Estimates for ideal, clean interfaces

formula  functional  remark  result
Im-3m Ta(111) on F-43m CdTe(111)B  surrogate r2SCAN+rVV10  this method failed a lab check: work of separation  work per unit area to separate the interface into two free surfaces 2.4 J/m²
cubic FeNi3(110)/orthorhombic CdP2(010) junction  surrogate r2SCAN+rVV10  this method failed a lab check: work of separation  work per unit area to separate the interface into two free surfaces 2.3 J/m²
cubic Rh(110)/cubic Ti3AlC(111) junction  surrogate r2SCAN+rVV10  -  work per unit area to separate the interface into two free surfaces 5.9 J/m²
tetragonal FePd(001)/tetragonal SrMoO4(001) junction  surrogate r2SCAN+rVV10  this method failed a lab check: work of separation  work per unit area to separate the interface into two free surfaces 1.4 J/m²
cubic Ni3Ge(100)/tetragonal Mo5Si3(100) junction  surrogate r2SCAN+rVV10  -  work per unit area to separate the interface into two free surfaces 5.3 J/m²
Ce(111) on LaAlO3(10−10) (rhombohedral perovskite structure)  surrogate r2SCAN+rVV10  this method failed a lab check: a work of adhesion's change between two substrates  reversible work per unit area to separate the interface into two free surfaces 1.9 J/m²
cubic FeCo(110)/orthorhombic YSi(111) junction  surrogate r2SCAN+rVV10  -  work per unit area to separate the interface into two free surfaces 3 J/m²
cubic PdSb2(110)/cubic KCl(100) junction  surrogate r2SCAN+rVV10  this method failed a lab check: work of separation  work per unit area to separate the interface into two free surfaces 0.3 J/m²
Fd-3m LaPt2(111) on Pm-3m ZrRh3(111)  surrogate r2SCAN+rVV10  -  work per unit area to separate the interface into two free surfaces 3.9 J/m²
hexagonal NiAs(10-11)/cubic LaMg(110) junction  surrogate r2SCAN+rVV10  -  work per unit area to separate the interface into two free surfaces 2.7 J/m²
Pm-3m Ti3AlC(100) on I-42m V3S(100)  surrogate r2SCAN+rVV10  -  work per unit area to separate the interface into two free surfaces 3.4 J/m²
hexagonal Zr(10-11)/cubic LaH2(110) junction  surrogate r2SCAN+rVV10  -  work per unit area to separate the interface into two free surfaces 1.8 J/m²